A N-for-O substitution (NO) in monoclinic Y2W4O15 (yttrium tungsten oxide) in P2_1/c was studied in ML-HSE06 (remark: further charges may be stable), where its (0/−) defect level above the top of the valence band equals 2.43 eV.
A (10-11)-oriented surface of trigonal SrMg2F6 (strontium magnesium fluoride) in P-31m was studied in ML-r2SCAN, where its E_vac − E_VBM equals 8.58 eV.
Within ML-r2SCAN, the TaMg/a-Al2O3 interface (remark: a learned potential made the glass) is found to have a work of separation with slabs frozen at the interface geometry of 1.73 J m-2.
Within ML-r²SCAN+rVV10, triclinic Li4Zr6Pa2Cu9Ag3S24 in P1 is found to have a CBM effective mass of 5.0 m₀.
Within an ML model of a dielectric-dependent hybrid + spin-orbit coupling, the LaScO3–Ba0.5Pb0.5HfO3 heterointerface on PrScO3(001) (remark: this method failed a lab check) is found to have a conduction-band edge of the second layer above that of the first layer of -1.70 eV.
Sr(001)/MoN(10−11) was studied in ML-r²SCAN+rVV10 (remark: this method failed a lab check), where its ideal work of separation (W_sep) equals 1.97 J m-2.
Within ML-r2SCAN, orthorhombic BaAg2TiO4 (barium silver titanium oxide) in I222 is found to have a lattice contribution to the thermal conductivity at 300 K (directional average, single isotope per element, r2SCAN + BTE) of 1.31 W/(m·K).
the K0.5Na0.5SbO3–LaGa0.25Sc0.75O3 heterointerface on KTa0.75Nb0.25O3(001) was studied in an ML model of a dielectric-dependent hybrid + spin-orbit coupling (remark: this method failed a lab check), where its conduction-band edge of the second layer above that of the first layer equals 3.95 eV.
tetragonal KNaGdNbO5 in P4/nmm was studied in ML-r2SCAN, where its estimated energy gap equals 3.53 eV.
Within ML-r²SCAN+rVV10 with HSE06 band edges, Ir(111)/SrSnO3(001) is found to have an n-type Schottky barrier of 0.73 eV.
Within ML-r2SCAN, amorphous Si43La35Al22 oxide (remark: a learned potential made the glass) is found to have a static relative permittivity εr of 11.6.
Ca3PN(100) [Pm-3m]/HfO2(001) [P4_2/nmc] was studied in ML-r²SCAN+rVV10 with HSE06 band edges, where its valence-band edge of the film above that of the substrate equals 4.46 eV.
NbSi2(0001) [P6_222] on CsICl2(11-20) [R-3m] was studied in ML-r²SCAN+rVV10 (remark: this method failed a lab check), where its separation work equals 1.23 J m-2.
A (112)-oriented surface of tetragonal La2FeZnN (lanthanum iron zinc nitride) in P4/mmm was studied in ML-r2SCAN, where its surface energy equals 1.06 J m-2.
Within ML-PBEsol, a (31-1)-oriented surface of monoclinic TaNb6Rh2 intermetallic in C2/m is found to have a vacuum work function of 4.44 eV.
Within ML-r²SCAN+U, Sr8Ti5Re3O24 in P4/m is found to have a CBM effective mass of 0.83 m₀.
Within ML-r2SCAN, the (01-12) surface of Sr3In2(SeO3)6 in R-3c is found to have an E_vac − E_VBM of 6.26 eV.
the Ru3Nb/a-Al2O3 interface, interfacial oxygen 4.5 nm⁻² was studied in ML-r2SCAN (remark: a learned potential made the glass), where its work of separation with slabs frozen at the interface geometry equals 2.21 J m-2.
A dilute Ru impurity in tetragonal Sn in I4_1/amd was studied in ML-r2SCAN, where its heat of solution ΔH_sol from the pure element equals 0.96 eV.
Within ML-r2SCAN, the largely disordered Al3Cu/a-ZrO2 interface, interfacial oxygen 7 nm⁻² (remark: a learned potential made the glass; this method failed a lab check) is found to have a metal gate effective work function of 3.51 eV.
amorphous Hf0.62P0.32Se0.06 was studied in ML-r²SCAN+rVV10 (remark: a learned potential made the glass), where its E_form equals -0.91 eV atom⁻¹.
orthorhombic Zr6RuZn5 intermetallic in Cmmm was studied in ML-r2SCAN, where its K0 equals 124 GPa.
Within ML-r²SCAN+rVV10 with HSE06 band edges, Ce(001)/YTaO4(010) is found to have an n-type Schottky barrier of 0.86 eV.
amorphous S0.51Ge0.32Te0.17 was studied in ML-r²SCAN+D3 (remark: a learned potential made the glass), where its E_form equals -0.19 eV atom⁻¹.
Within ML-r2SCAN, orthorhombic Hf4CuSiNi6 in Pmmm is found to have a K0 of 182 GPa.
Within ML-r2SCAN, the crystalline NbRu/a-HfO2 interface (remark: a learned potential made the glass; this method failed a lab check) is found to have a metal gate effective work function of 4.07 eV.
Rh(001) on CdF2(110) (fluorite structure) was studied in ML-r²SCAN+rVV10 (remark: this method failed a lab check), where its ideal work of separation (W_sep) equals 1.31 J m-2.
The (01-12) surface of NbVF6 in R-3 was studied in ML-r²SCAN+rVV10, where its E_vac − E_VBM equals 4.42 eV.
Within ML-r²SCAN+rVV10 with HSE06 band edges, Li(110)/CaTiO3(001) is found to have an n-type Schottky barrier of -0.08 eV.
Within ML-r²SCAN+rVV10, the (0001) surface of CdHfCl6 in P-31c is found to have an E_vac − E_VBM of 8.27 eV.
Within ML-r2SCAN, ZrPd3 on H-terminated diamond(111) is found to have an interfacial energy γ of 0.70 J m-2.
Within ML-HSE06 + spin-orbit coupling, the InGaP (In fraction 0.5)–InAsSb (Sb fraction 0.0625) heterointerface on GaAs(001) (remark: this method failed a lab check) is found to have a conduction-band edge of the second layer above that of the first layer of -0.78 eV.